Surrogate-model predictions

3C-silicon carbide (F-43m), As-on-Si substitution neighboring the Mn interstitial (As_Si–Mn_i) by ML-predicted HSE06 → binding energy (positive if they attract) (As_Si(+1) + Mn_i(+1) → As_Si–Mn_i(+2)) -0.43 eV
hexagonal La2O3 (P-3m1), Ba on La's site next to C on O's site by ML-predicted HSE06 → binding energy (positive if they attract) (Ba_La(-1) + C_O(+6) → Ba_La–C_O(+5)) 1.32 eV